Calculated results with some random noise added

TiC [Fm-3m], Cu migration by the vacancy mechanism, rock-salt, on Ti's site, paired with a vacancy of Ti / approximate r2SCAN (remark: The search reached its limit of time before it had tried every likely hop, so a lower path is likelier than usual; The C atoms round a vacancy of Ti can bond to each other in many ways, of which a search meets only some) / migration barrier for 3D percolation: 4.81 eV
gallium antimonide [F$\bar{4}$3m, No. 216], interstitial Si (Si$_{\mathrm{i}}$) diffusion, zinc-blende, charge state 0 / approximate r2SCAN / migration barrier for 3D percolation: 0.48 eV
beryllium oxide [P6$_{3}$mc, No. 186], interstitial Ta (Ta$_{\mathrm{i}}$) diffusion, wurtzite, charge state +5 / approximate r2SCAN (remark: r2SCAN's barrier changed by +0.32 eV from the smaller supercell to the larger, so it may not be converged in the cell's size; In r2SCAN another form that isn't compact lies up to 0.2 eV below the one that the barrier counts from) / barrier to migration along the (0 0 1) plane: 2.15 eV
ruthenium [P6$_{3}$/mmc, No. 194], Mn–vacancy pair moving on the Ru sublattice, hcp / approximate r2SCAN / migration barrier for 3D percolation: 2.34 eV
gallium arsenide [F$\bar{4}$3m, No. 216], interstitial F (F$_{\mathrm{i}}$) diffusion, zinc-blende, charge state -1 / approximate HSE06 / migration barrier for 3D percolation: 1.42 eV
zinc sulfide [F$\bar{4}$3m, No. 216], interstitial In (In$_{\mathrm{i}}$) diffusion, zinc-blende, charge state +3 / approximate HSE06 (remark: In r2SCAN a form with the displaced host atom further from the guest, or the host further rearranged, lies up to 0.3 eV below the lowest compact form) / migration barrier for 3D percolation: 1.01 eV
germanium dioxide [P3$_{1}$21, No. 152], interstitial Mo (Mo$_{\mathrm{i}}$) diffusion, α-quartz, charge state +2, unpaired electrons: 2 / approximate HSE06 / migration energy barrier along the [0 0 1] direction: 1.19 eV
magnesium oxide [Fm$\bar{3}$m, No. 225], Ga–vacancy pair moving on the Mg sublattice, rock-salt, charge state -1 / approximate r2SCAN / migration barrier for 3D percolation: 1.93 eV